Machine-learning estimates, not calculations

{"formula": "cubic ScPd3 (111) on hexagonal Sm (0001)", "xc": "estimated r2SCAN+rVV10", "work of interfacial separation [J/m²]": 3.09}
{"formula": "orthorhombic Cu2SnTe3 (121) on rhombohedral ZnPtF6 (01-12)", "xc": "estimated r2SCAN+rVV10", "remark": "this method failed a lab check: work of separation", "work of interfacial separation [J/m²]": 0.63}
{"formula": "cubic Pd13Te3 (100) on cubic YSb (100)", "xc": "estimated r2SCAN+rVV10", "work of interfacial separation [J/m²]": 2.5}
{"formula": "orthorhombic LaGaO3 (001) on hexagonal ZnO (11-20)", "xc": "estimated r2SCAN+rVV10", "work of interfacial separation [J/m²]": 1.46}
{"formula": "hexagonal Ni3N (11-21) on tetragonal YSi2 (001)", "xc": "estimated r2SCAN+rVV10", "work of interfacial separation [J/m²]": 3.52}
{"formula": "P63/mmc Hf(0001) on P-3m1 NiTe2(0001)", "xc": "estimated r2SCAN+rVV10", "work of interfacial separation [J/m²]": 2.49}
{"formula": "orthorhombic MgGeN2 (010) on cubic AlP (110)", "xc": "estimated r2SCAN+rVV10", "work of interfacial separation [J/m²]": 1.64}
{"formula": "cubic Cu (111) on cubic ThRh3 (100)", "xc": "estimated r2SCAN+rVV10", "work of interfacial separation [J/m²]": 3.76}